Neural-network predictions for materials that may not exist (not simulated directly).

Formula  Functional  Remark  Formation energy [eV per atom]
amorphous Si₀.₇₁Ta₀.₂₉O₁.₇₂₄N₀.₂₈₁  ML-DFT (r2SCAN)  a learned potential made the glass  -2.60
amorphous As86La14 oxynitride with 20% N  ML-DFT (r2SCAN)  a learned potential made the glass  -1.77